Calculated results with some random noise added

Compound, System, Method, Thermodynamic +1/0 level above the valence band [eV]
polar orthorhombic HfO2, missing O atom, approximate HSE06, 3.64